README: all listed values are machine-learned estimates of what the stated method would give and should not be cited as calculations or measurements. Some random noise has been added.

Estimated complex binding energy (neutral pair from neutral constituents, > 0 is attractive) for Sb on O's site next to interstitial Mn in bixbyite In2O3 (Ia-3) (surrogate HSE06 hybrid DFT): about 1.3 eV.
The interfacial segregation energy (energy at the preferred interface site, taking the semiconductor interior as zero) that surrogate r2SCAN meta-GGA assigns to an interface between Gd₃Si₅ (AlB2 type with ordered vacancies) and Si(110) containing P substituting for Si (remark: an idealized interface) is about -1.4 eV.
At the surrogate r2SCAN meta-GGA level, the segregation energy (final minus initial energy as the dopant leaves the semiconductor interior for the best interface site) for the Te-on-Ge substitution where Sr meets Ge(111) (remark: an idealized interface) is -1.6 eV.
The surrogate HSE06 hybrid DFT number for the sequential binding energy (energy with which the preformed neutral cluster holds one further neutral interstitial) of a monovacancy with three In substituted in its first shell in diamond cubic Si (Fd-3m) after capturing interstitial Hf is 1.7 eV.
We consider a substitutional S atom at the interface of Ge(111) with an overlayer of RhO₂ (remark: an idealized interface), for which the surrogate r2SCAN meta-GGA interfacial segregation energy (energy at the preferred interface site, taking the semiconductor interior as zero) is about -2.7 eV.
